Pb₃GeO₅ (space group P2₁), antimony-for-germanium substitution, in the growth environment that most promotes this defect
functional: ML-r²SCAN with HSE06 band edges
remark: further charges may be stable
formation energy with Fermi level in mid gap: 0.67 eV

scheelite RbRuO₄, nitrogen-for-oxygen substitution, in the growth environment that most promotes this defect
functional: ML-r²SCAN+rVV10 with HSE06 band edges
remark: further charges may be stable
formation energy with Fermi level in mid gap: 3.06 eV